# Properties predicted by machine learning

With ML-r²SCAN+rVV10, we obtain for the (210) surface of Si23 Sn1 (Pm-3n) an electron work function of 4.72 eV.